Calculated results with some random noise added

Formula  Space group  System  Functional  Remark  Result
AlN  No. 186  Mo_i migration, wurtzite, q = +2, unpaired electrons: 2  approximate DFT (r2SCAN)  -  ΔEm for migration in the (0 0 1) plane 1.58 eV
Mo  No. 229  vacancy-mediated palladium diffusion on the molybdenum sublattice, bcc  approximate DFT (r2SCAN)  -  migration barrier in all three dimensions 2.05 eV
Si2N2O  No. 36  vacancy-mediated carbon diffusion on the nitrogen sublattice, orthorhombic, q = 0  approximate DFT (r2SCAN)  -  migration energy (Em) parallel to [0 0 1] 5.42 eV
Al2O3  No. 167  Ru_i migration, corundum, q = +2  approximate DFT (r2SCAN)  At the highest saddle the closed shell isn't the lowest electronic state  migration energy (Em) parallel to [0 0 1] 4.97 eV
Y3Al5O12  No. 230  Au_i migration, garnet, q = +1  approximate DFT (r2SCAN)  -  migration barrier in all three dimensions 1.21 eV
GeO2  No. 136  Cl_i migration, rutile, q = -1  approximate DFT (r2SCAN)  In r2SCAN a form with the displaced host atom further from the guest, or the host further rearranged, lies up to 0.3 eV below the lowest compact form  migration energy (Em) parallel to [0 0 1] 0.28 eV
Si3N4  No. 176  Mn_i migration, β-phase, q = 0, unpaired electrons: 3  approximate DFT (r2SCAN)  -  migration energy (Em) parallel to [0 0 1] 0.59 eV
Si  Fd-3m  Cu migration by the interstitial mechanism, diamond-cubic, charge 0, unpaired electrons: 1  approximate DFT (r2SCAN)  At the lowest form or the saddle a carrier is only weakly bound, and spreads over much of the supercell  migration barrier in all three dimensions 0.28 eV
InGaAs2  No. 115  Na_i migration, ordered zinc-blende, q = +1  approximate hybrid DFT (HSE06)  -  ΔEm for migration in the (0 0 1) plane 0.65 eV
CaF2  No. 225  vacancy-mediated silicon diffusion on the calcium sublattice, fluorite-type, q = 0  approximate DFT (r2SCAN)  -  migration barrier in all three dimensions 1.34 eV
La2O3  No. 164  W_i migration, hexagonal, q = +2  approximate hybrid DFT (HSE06)  -  ΔEm for migration in the (0 0 1) plane 2.14 eV
MoS2  P63/mmc  Se migration by the vacancy mechanism, bulk 2H, on S's site, paired with a vacancy of S, charge 0  approximate DFT (r2SCAN)  At the highest saddle the closed shell isn't the lowest electronic state; If the spin changes on the way, to 2 unpaired electrons, the barrier in r2SCAN could be as low as 2.49 eV; If the spin changes on the way, to 2 unpaired electrons, the barrier in HSE06 could be as low as 2.41 eV  ΔEm for migration in the (0 0 1) plane 2.62 eV
SrTiO3  No. 140  Sn_i migration, tetragonal, q = +4  approximate DFT (r2SCAN)  -  migration barrier in all three dimensions 2.12 eV
InGaZnO4  P2/m  Br migration by the interstitial mechanism, ordered crystalline, charge -1  approximate DFT (r2SCAN)  r2SCAN's barrier changed by -0.40 eV from the smaller supercell to the larger, so it may not be converged in the cell's size; In r2SCAN another form that isn't compact lies up to 0.2 eV below the one that the barrier counts from  migration energy (Em) parallel to [0 1 0] 1.48 eV